Machine-learning estimates for materials that may not exist (not simulated directly).

Within ML-r2SCAN+rVV10 with HSE06 band edges, Cmcm CaAg(001) on Pnma SrH2(100) (remark: this method failed a lab check) is found to have an n-type barrier height of 1.2 eV.
Within ML-r2SCAN+rVV10 with HSE06 band edges, I4/mcm Ni2B(211) on Cm AlGa3N4(010) [wurtzite (11-20)] (remark: this method failed a lab check) is found to have an n-type barrier height of 1.5 eV.
cubic BeS(110) contacted by cubic TiN(100) was studied in ML-r2SCAN+rVV10 with HSE06 band edges (remark: this method failed a lab check), where its n-type barrier height equals 0.8 eV.
Within ML-r2SCAN+rVV10 with HSE06 band edges, tetragonal GeO$_{2}$(100) contacted by cubic Ca(100) (remark: this method failed a lab check) is found to have an n-type barrier height of -0.3 eV.
Within ML-r2SCAN+rVV10 with HSE06 band edges, P-6m2 MoP(10-10) on R-3m Bi2Se3(0001) (remark: this method failed a lab check) is found to have an n-type barrier height of -0.5 eV.
orthorhombic Bi$_{2}$TeO$_{5}$(100) contacted by cubic PrHg(100) was studied in ML-r2SCAN+rVV10 with HSE06 band edges (remark: this method failed a lab check; 4f levels left out), where its n-type barrier height equals 0.7 eV.
Within ML-r2SCAN+rVV10 with HSE06 band edges, tetragonal CaGeN$_{2}$(001) contacted by tetragonal Mo$_{2}$N(100) (remark: this method failed a lab check) is found to have an n-type barrier height of 2.3 eV.
Within ML-r2SCAN+rVV10 with HSE06 band edges, trigonal CaZn$_{2}$As$_{2}$(10-11) contacted by tetragonal MoSi$_{2}$(001) (remark: this method failed a lab check) is found to have an n-type barrier height of 0.9 eV.
Pnma Cr3C2(100) on I-42m Cu2ZnSiTe4(001) was studied in ML-r2SCAN+rVV10 with HSE06 band edges (remark: this method failed a lab check), where its n-type barrier height equals 0.5 eV.
Within ML-r2SCAN+rVV10 with HSE06 band edges, cubic ScPdSb(100) contacted by cubic ZrRh$_{3}$(100) (remark: this method failed a lab check) is found to have an n-type barrier height of 0.6 eV.
Within ML-r2SCAN+rVV10 with HSE06 band edges, tetragonal ZrSiO$_{4}$(110) contacted by tetragonal ZrS(001) (remark: this method failed a lab check) is found to have an n-type barrier height of 1.0 eV.
tetragonal MgSiAs$_{2}$(110) contacted by hexagonal Ru(0001) was studied in ML-r2SCAN+rVV10 with HSE06 band edges (remark: this method failed a lab check), where its n-type barrier height equals 0.5 eV.